A fitted model's guesses for real and hypothetical materials.

| Compound | Symmetry | Case | Functional | Remark | Result |
|---|---|---|---|---|---|
| C₁₅H₁₃NO₃ | P1̄ | neutral missing O atom, O-rich conditions | ML-HSE06 hybrid DFT | - | defect formation energy 2.3 eV |
| Cu₄ZrS₄ | I4̄2m | - | ML-r2SCAN meta-GGA | - | static permittivity 10 |
| In₀.₅₆₂₅Ga₀.₄₃₇₅As/In₀.₃₁₂₅Al₀.₆₈₇₅As heterostructure grown on InAs(001) | - | - | ML-HSE06 + SOC | this method failed a lab check | hole barrier from the first layer into the second 0.2 eV |
| gallium-germanium-tellurium-sulfur glass (21 at.% Ga, 43 at.% Ge, 11 at.% Te and 25 at.% S) | - | - | ML-r2SCAN with HSE06's shift | a learned potential made the glass; this method failed a lab check | predicted Tauc gap 0.7 eV |
| Ta₂₁.₄Al₈.₂La₁.₉O₆₈.₆ glass | - | - | ML-r2SCAN+rVV10 | a learned potential made the glass | density 6.7 g/cm³ |
| Y₂K₂Sn₃ | C2/m | - | ML-r2SCAN meta-GGA | - | predicted band gap 0.0 eV |
| Hf(0001) on BaO-ended BaSnO3(001) (cubic perovskite structure) | - | - | ML-r2SCAN+rVV10 with HSE06 band edges | - | electron barrier -0.7 eV |
| WSi3 | Pmmn | (001) surface | ML-r2SCAN meta-GGA | - | work function 4.7 eV |
| C14H13IN2PuO | P-1 | - | ML-HSE06 hybrid DFT | - | predicted band gap 2.4 eV |
| β-zinc molybdate | - | - | ML-r2SCAN meta-GGA | - | bulk modulus 147 GPa |
| R-3m Sr3V2O8(0001) on P4/mbm KAlF4(001) | - | - | ML-r2SCAN+rVV10 with HSE06 band edges | - | valence offset (film less substrate) 3.2 eV |
| Ni₂GeP | P2₁/m | neutral missing Ge atom, Ge-rich conditions | ML-r2SCAN meta-GGA | - | defect formation energy 1.0 eV |